Output of a DFT surrogate for real and hypothetical materials (not calculations):

Formula; Space group; Theory; Result
C2H14N2Nd2O16S4; P21/c; ML-r2SCAN+rVV10; average electron effective mass 3.7 m0
monoclinic Li4VSbO6; C2, no. 5; ML-HSE; predicted band gap 3.16 eV